## CsBa2NdGe9O22 (Pbcn)
ML-r2SCAN meta-GGA results
hole effective mass mh*: 11.9 mₑ